Wherever a method is named below, the value is a machine-learned estimate of what it would give, not a calculation or measurement. Some random noise has been added.

For Ni(111) on AlN(101̄0) with N at 0.12 monolayer coverage where the two meet (remark: this method failed its lab check), surrogate r2SCAN+rVV10 gives the work of separation (relaxed, with the impurity staying on whichever surface gives the lower energy) as 2.1 J/m^2.
In the case of the W interstitial in the interfacial region of Cr/Ge(111) (remark: an idealized interface), the segregation energy (minimum dopant energy over interface sites minus its energy within the semiconductor) from surrogate DFT-r2SCAN is -3.23 eV.
System: an empty Mo lattice site paired with one F atom in place of a host Mo atom at nearest-neighbour distance in monolayer MoTe₂; functional: surrogate DFT-HSE06; neutral complex binding energy: 1.19 eV.
Property: film-substrate work of separation (including relaxation, with the impurity remaining on the surface where it is more stable); system: Pd(001) in contact with corundum-type Al₂O₃(112̄0) across an interface containing Mg at an areal density of 12.6 nm^-2 (remark: not checked against measurements); surrogate DFT-r2SCAN value: 1.4 J/m^2.
